{"compound": "ordered AgAlTe1.5Se0.5", "space_group": "C2, monoclinic", "system": "Al-on-Ag antisite defect (AlAg), in the growth that favours it most", "method": "ML-r²SCAN+rVV10 with HSE06 band edges", "remark": "further charges may be stable", "defect formation energy E^f for a mid-gap Fermi level [eV]": 1.9}
{"compound": "InGaAlSb3", "space_group": "Imm2", "system": "Si on Al's site, in the growth that favours it most", "method": "ML-r²SCAN+rVV10 with HSE06 band edges", "remark": "further charges may be stable", "defect formation energy E^f for a mid-gap Fermi level [eV]": 0.8}
{"compound": "Bi7Sb28SeTe16Y3", "space_group": "P-1, triclinic", "system": "interstitial Te (Te_i)", "method": "an ML model of the study of a defect (r²SCAN, against HSE06's band edges)", "remark": "further charges may be stable", "defect formation energy at mid-gap under the most favorable growth conditions [eV]": 1.6}
{"compound": "PtSbSi", "space_group": "Pbca, orthorhombic", "system": "S-for-Sb substitution (SSb), in the growth that favours it most", "method": "ML-r²SCAN with HSE06 band edges", "remark": "further charges may be stable", "defect formation energy E^f for a mid-gap Fermi level [eV]": 1.2}
{"compound": "cubic Ge2In2O7", "system": "In-on-Ge antisite defect (InGe), in the growth that favours it most", "method": "ML-r²SCAN with HSE06 band edges", "remark": "further charges may be stable", "defect formation energy E^f for a mid-gap Fermi level [eV]": 2.8}
{"compound": "lead magnesium sulfide (Pb2MgS3)", "space_group": "P4/mmm, tetragonal", "system": "Pb-on-Mg antisite defect (PbMg), in the growth that favours it most", "method": "ML-r²SCAN+rVV10 with HSE06 band edges", "remark": "further charges may be stable", "defect formation energy E^f for a mid-gap Fermi level [eV]": 0.1}
{"compound": "As4Ge2Sr3", "space_group": "P-1, triclinic", "system": "Sr-on-As antisite defect (SrAs), in the growth that favours it most", "method": "ML-r²SCAN+rVV10 with HSE06 band edges", "remark": "further charges may be stable", "defect formation energy E^f for a mid-gap Fermi level [eV]": 2.9}
{"compound": "Bi2O3", "space_group": "Pccn", "system": "Zr on Bi's site, in the growth that favours it most", "method": "ML-r²SCAN with HSE06 band edges", "remark": "further charges may be stable", "defect formation energy E^f for a mid-gap Fermi level [eV]": 1.1}
{"compound": "cadmium vanadium oxide (CdV2O6)", "space_group": "Cc, monoclinic", "system": "F-for-O substitution (F_O), in the growth that favours it most", "method": "ML-r²SCAN with HSE06 band edges", "remark": "further charges may be stable", "defect formation energy E^f for a mid-gap Fermi level [eV]": -0.5}
{"compound": "zirconium oxide (ZrO2)", "space_group": "Pbca, orthorhombic", "system": "F-for-O substitution (FO), in the growth that favours it most", "method": "ML-r²SCAN with HSE06 band edges", "remark": "further charges may be stable", "defect formation energy E^f for a mid-gap Fermi level [eV]": -1.7}
{"compound": "C4N4Ru", "space_group": "Ibam, orthorhombic", "system": "C vacancy (VC), in the growth that favours it most", "method": "ML-r²SCAN+rVV10 with HSE06 band edges", "remark": "further charges may be stable", "defect formation energy E^f for a mid-gap Fermi level [eV]": 1.9}
{"compound": "Zr6TeS17", "space_group": "P312", "system": "N on S's site, in the growth that favours it most", "method": "ML-r²SCAN+rVV10 with HSE06 band edges", "remark": "further charges may be stable", "defect formation energy E^f for a mid-gap Fermi level [eV]": 2.6}
{"compound": "InAl2Sb3", "space_group": "Cc", "system": "Sb on Al's site, in the growth that favours it most", "method": "ML-r²SCAN with HSE06 band edges", "remark": "further charges may be stable", "defect formation energy E^f for a mid-gap Fermi level [eV]": 1.6}
{"compound": "KLiSe4SnZn", "space_group": "P6_3/mmc, hexagonal", "system": "H at an interstitial site (H_i), in the growth that favours it most", "method": "ML-r²SCAN with HSE06 band edges", "remark": "further charges may be stable", "defect formation energy E^f for a mid-gap Fermi level [eV]": 1.1}
{"compound": "ordered MgTe0.5S0.5", "space_group": "I-42d, tetragonal", "system": "Te vacancy (VTe), in the growth that favours it most", "method": "ML-r²SCAN+rVV10 with HSE06 band edges", "remark": "further charges may be stable", "defect formation energy E^f for a mid-gap Fermi level [eV]": 1.7}
{"compound": "As7O18Ta3", "space_group": "P1, triclinic", "system": "Li at an interstitial site (Li_i)", "method": "an ML model of the study of a defect (r²SCAN, against HSE06's band edges)", "remark": "further charges may be stable", "defect formation energy at mid-gap under the most favorable growth conditions [eV]": 0.5}
{"compound": "AgGaTeSe", "space_group": "I212121", "system": "interstitial V", "method": "an ML model of the study of a defect (r²SCAN+rVV10, against HSE06's band edges)", "remark": "further charges may be stable", "defect formation energy at mid-gap under the most favorable growth conditions [eV]": 1.9}
{"compound": "BiSb3Te6", "space_group": "R-3m", "system": "interstitial H", "method": "an ML model of the study of a defect (r²SCAN+rVV10, against HSE06's band edges)", "remark": "further charges may be stable", "defect formation energy at mid-gap under the most favorable growth conditions [eV]": 1.7}
{"compound": "lanthanum telluride (La2Te3)", "space_group": "Fddd, orthorhombic", "system": "Ge-for-Te substitution (GeTe)", "method": "an ML model of the study of a defect (r²SCAN, against HSE06's band edges)", "remark": "further charges may be stable", "defect formation energy at mid-gap under the most favorable growth conditions [eV]": 2.3}
{"compound": "CuEr3GeS7", "space_group": "P6_3, hexagonal", "system": "S-on-Er antisite defect (SEr), in the growth that favours it most", "method": "ML-r²SCAN+rVV10 with HSE06 band edges", "remark": "further charges may be stable", "defect formation energy E^f for a mid-gap Fermi level [eV]": 2.0}
{"compound": "yttrium zinc sulfide (Y2ZnS4)", "space_group": "Pnma, orthorhombic", "system": "Al-for-Zn substitution (AlZn), in the growth that favours it most", "method": "ML-r²SCAN with HSE06 band edges", "remark": "further charges may be stable", "defect formation energy E^f for a mid-gap Fermi level [eV]": -0.7}
{"compound": "gallium telluride (Ga2Te3)", "space_group": "Cc, monoclinic", "system": "Zn-for-Ga substitution (ZnGa), in the growth that favours it most", "method": "ML-r²SCAN+rVV10 with HSE06 band edges", "remark": "further charges may be stable", "defect formation energy E^f for a mid-gap Fermi level [eV]": 0.1}
{"compound": "aluminum tantalum oxide (AlTaO4)", "space_group": "C2/m, monoclinic", "system": "Mg at an interstitial site (Mg_i)", "method": "an ML model of the study of a defect (r²SCAN, against HSE06's band edges, with one trapped carrier's self-interaction removed)", "remark": "further charges may be stable", "defect formation energy at mid-gap under the most favorable growth conditions [eV]": -0.2}
{"compound": "aluminum carbide (Al4C3)", "space_group": "R-3m, rhombohedral", "system": "Mg-for-Al substitution (MgAl), in the growth that favours it most", "method": "ML-r²SCAN with HSE06 band edges", "remark": "further charges may be stable", "defect formation energy E^f for a mid-gap Fermi level [eV]": 0.4}